Estimates, from a fitted model

Columns: ML-estimated polycrystalline Young's modulus [gigapascals]; ML-estimated formation enthalpy [eV per atom]; ML-estimated Debye temperature [kelvin]; ML-estimated volume modulus [GPa]
Y0.03Sm5.97Li23C | 15.7, -0.02, 210, 17
MnPbS2O6 | 55, -1.53, 280, 44
C2Ge0.48Hf3Si0.52 | 304, -0.98, 440, 190
SrC(PO₄)₂ | 80, -2.56, 450, 57
Gd₆CoBi₂ (P6̄2m, no. 189) | 67, -0.60, 180, 50
K₃TmTaBrO₅ | 74, -2.86, 290, 53
FePt0.2Ni0.8 | 195, -0.10, 380, 180
HfZrPC | 306, -1.33, 490, 190
NbVSb | 160, -0.30, 300, 130
CoPr2Si2 | 121, -0.75, 320, 80
Cu₅Au₈ | 99, -0.06, 210, 170
TaC0.1391N0.788 | 485, -1.12, 450, 340
Sr3OsS5Br2 | 44.3, -1.57, 210, 38
Al₀.₇₂Co₆.₃₂W₀.₈₈Ga₀.₀₈ | 263, -0.09, 450, 210
ZnGa | 83, -0.06, 290, 68
Sr₂La₄Sc₂O₁₁ | 172, -3.70, 440, 130